Estimates for ideal, clean interfaces

film of tetragonal Nb₃B₂ (100) on tetragonal Mo₅Si₃ (101) / surrogate r²SCAN+rVV10 / work of separation per unit area 4.7 J/m²
B-terminated aluminium diboride-type MgB₂ (10−14) with a TiAl (101) overlayer / surrogate r²SCAN+rVV10 (remark: this method has passed no lab check, and failed one on pairs that react) / interface separation energy 2.6 J/m²
film of A15 Nb₃Te (111) on orthorhombic Co₂Si (001) / surrogate r²SCAN+rVV10 / work of separation per unit area 4.4 J/m²
P63/mmc Ti3Al(0001) on P4/nmm NdOBr(001) / surrogate r²SCAN+rVV10 (remark: this method failed a lab check: work of separation) / work of separation per unit area 0.6 J/m²
film of C15 HfMo₂ (111) on tetragonal FePt (100) / surrogate r²SCAN+rVV10 / work of separation per unit area 4.9 J/m²
film of tetragonal CoSn₂ (110) on orthorhombic Cu₃Sn (001) / surrogate r²SCAN+rVV10 / work of separation per unit area 1.9 J/m²
film of tetragonal Mo₂B (101) on trigonal Ni₂In₃ (10-10) / surrogate r²SCAN+rVV10 / work of separation per unit area 3.6 J/m²
film of hexagonal MoC (11-20) on fcc Ni (100) / surrogate r²SCAN+rVV10 / work of separation per unit area 4.4 J/m²
film of hexagonal Pd₂Ge (11-21) on CsCl-type YbIn (110) / surrogate r²SCAN+rVV10 / work of separation per unit area 2.4 J/m²
film of rhombohedral B₁₃C₂ (0001) on tetragonal ThOTe (001) / surrogate r²SCAN+rVV10 (remark: this method failed a lab check: work of separation) / work of separation per unit area 0.8 J/m²
film of tetragonal Zr₂Ni (101) on hexagonal PtSb (10-11) / surrogate r²SCAN+rVV10 / work of separation per unit area 3.8 J/m²
film of hexagonal LaGa₂ (0001) on cubic CuCl (110) / surrogate r²SCAN+rVV10 (remark: this method failed a lab check: work of separation) / work of separation per unit area 2.1 J/m²
film of tetragonal TaO₂ (100) on orthorhombic Fe₃Al₂Si₄ (021) / surrogate r²SCAN+rVV10 / work of separation per unit area 1.8 J/m²
film of rhombohedral Ba₂PCl (0001) on tetragonal Ba₂ZnN₂ (101) / surrogate r²SCAN+rVV10 / work of separation per unit area 0.2 J/m²
film of tetragonal Zr₃Te (110) on tetragonal ScVO₄ (101) / surrogate r²SCAN+rVV10 (remark: this method failed a lab check: work of separation) / work of separation per unit area 2.9 J/m²
film of cubic ScNiSb (110) on orthorhombic perovskite NaMgF₃ (001) / surrogate r²SCAN+rVV10 / work of separation per unit area 0.7 J/m²
film of hexagonal Ru₂B₃ (10-11) on chalcopyrite MgGeAs₂ (001) / surrogate r²SCAN+rVV10 (remark: this method failed a lab check: work of separation) / work of separation per unit area 2.3 J/m²
P63/mmc AuSn(10-11) on P4/nmm LaOF(100) / surrogate r²SCAN+rVV10 (remark: this method failed a lab check: work of separation) / work of separation per unit area 0.8 J/m²
scheelite-type SrMoO₄ (001) with a Pb (001) overlayer / surrogate r²SCAN+rVV10 (remark: this method failed a lab check: a work of adhesion's change between two substrates) / interface separation energy 0.3 J/m²
film of cubic AlAs (110) on hexagonal CaIn₂P₂ (10-10) / surrogate r²SCAN+rVV10 / work of separation per unit area 0.9 J/m²
film of bcc K (110) on γ′-Cu₃Al (021) / surrogate r²SCAN+rVV10 / work of separation per unit area 1.2 J/m²
P63/mmc NbSe2(0001) on P6322 Ni3N(10-11) / surrogate r²SCAN+rVV10 / work of separation per unit area 2.2 J/m²
film of orthorhombic ZnGeN₂ (010) on tetragonal BaO₂ (001) / surrogate r²SCAN+rVV10 / work of separation per unit area 1.3 J/m²
film of cubic TiW (100) [bcc (100)] on tetragonal Nb₄N₅ (100) / surrogate r²SCAN+rVV10 / work of separation per unit area 4 J/m²